non-crystalline Ga₂₁Ge₃₆Te₄₃ (at.%) was studied in ML-r²SCAN (remark: a learned potential made the glass), where its low-frequency dielectric constant equals 20.7.